# Estimates from a network trained on simulations for materials that may not exist (not first-principles results)

Formula & Space group & Theory & Shear modulus [GPa] \\
\hline
strontium gold gallium germanide (Sr$_{2}$Au$_{3}$Ga$_{4}$Ge) & P-4m2 & ML-r2SCAN & 24.0 \\